Output of a DFT surrogate for possibly hypothetical materials (not calculations).

When tetragonal Rh2RuAl (P4/mmm) is calculated with ML-r2SCAN, the size of the spin polarisation at Fermi level is 2 %.
When trigonal Ni3Sc13Al2 (P31m) is calculated with ML-r2SCAN, the size of the spin polarisation at Fermi level is 12 %.